Approximate values from a learned model for real and hypothetical materials:

| crystal | symmetry | functional | ε<sub>2</sub>^inter(5 eV) |
|---|---|---|---|
| NbPt<sub>5</sub> | Cmmm | ML-DFT-r2SCAN | 7.43 |
| Y<sub>3</sub>GaTe | P2<sub>1</sub>/m | ML-r2SCAN+rVV10 | 7.73 |
| Mg2ZnPdRu2Rh2 | Imma | ML-DFT-r2SCAN | 5.64 |
| AlZn<sub>8</sub>Co<sub>6</sub>Ni | P2/m | ML-DFT-r2SCAN | 9.4 |
| YbHf<sub>3</sub>Zr<sub>2</sub>ScN<sub>6</sub> | P-1 | ML-DFT-r2SCAN | 4.67 |
| HfZr<sub>3</sub>Co<sub>4</sub>Pd<sub>8</sub> | P2<sub>1</sub>/m | ML-DFT-r2SCAN | 9.4 |
| La2Al18Zn3Pd | Imm2 | ML-DFT-r2SCAN | 4.59 |
| SrLaY<sub>4</sub>GaFe | P4/mmm | ML-DFT-r2SCAN | 4.68 |
| Y<sub>3</sub>Pt<sub>7</sub>Ge<sub>2</sub> | Cmmm | ML-DFT-r2SCAN | 7.56 |
| CaRhSnIn | F-43m | ML-DFT-r2SCAN | 7.57 |
| Ba<sub>2</sub>PtGa | P2<sub>1</sub>/m | ML-DFT-r2SCAN | 4.64 |
| MgVRh<sub>2</sub> | I4/mmm | ML-DFT-r2SCAN | 7.39 |
| ScHf<sub>6</sub>Sn<sub>6</sub> | P6/mmm | ML-DFT-r2SCAN | 12.1 |
| CeGa<sub>4</sub> | I4/mmm | ML-DFT-r2SCAN | 7.15 |
| LaMg<sub>2</sub>Pd | R3 | ML-DFT-r2SCAN | 4.98 |
| Ga4Si5Ni5Ge2 | P4/mmm | ML-DFT-r2SCAN | 10.6 |
| Tb<sub>6</sub>PtAu | P-6m2 | ML-DFT-r2SCAN | 6.19 |
| Sr2RuCaSi2 | P-4m2 | ML-DFT-r2SCAN | 4.81 |
| Sc<sub>4</sub>Ni<sub>2</sub>GaSi | R-3m | ML-DFT-r2SCAN | 8.8 |
| La3Rh4 | R-3 | ML-DFT-r2SCAN | 9.2 |
| Au2CuGa | Fm-3m | ML-DFT-r2SCAN | 4.85 |
| La<sub>5</sub>Au<sub>4</sub>Ti | P4/mmm | ML-DFT-r2SCAN | 7.45 |
| Sc<sub>2</sub>HfRh<sub>3</sub> | Cmmm | ML-DFT-r2SCAN | 13.8 |
| CaNi<sub>4</sub>Bi<sub>12</sub> | Im-3 | ML-r2SCAN+rVV10 | 5.81 |